A (0001) slab of KIrO2 (space group #164) was studied in ML-DFT-r2SCAN, where its E_vac − E_VBM equals 1.3 eV.
A (011) slab of Sc2SeO2 (space group #70) was studied in ML-DFT-r2SCAN, where its E_vac − E_VBM equals 5.6 eV.